Machine-learning estimates, not calculations

wurtzite GaN, complex of one Li atom in an interstitial position and substitutional F on the N site at nearest-neighbour separation by ML-estimated HSE06 → binding energy (positive if they attract) (F_N(+2) + Li_i(+1) → F_N–Li_i(+3)) -1.01 eV
4H-SiC in P63mc, I on Si's site next to interstitial vanadium (V, which isn't a vacancy) by surrogate HSE06 → binding energy of the complex for neutral pair from neutral constituents (positive means attraction) 2.1 eV
monoclinic ZrO2 in P21/c, Si-on-Zr substitution adjacent to the In_Zr substitutional defect by ML-estimated HSE06 → complex binding energy for total charge 0 0.6 eV
monoclinic HfO2, first-neighbour pair formed by N at a site normally held by O and Re on the Hf sublattice by ML-estimated HSE06 → binding energy (positive if they attract) (between neutral defects) 2.88 eV